Note that the room-temperature ML-estimated static dielectric constant ε(0) of AgP4ClO6 (space group Pnma) is 8.
The ML-estimated static relative permittivity of Sr2Ge2CuO7 equals 7.7.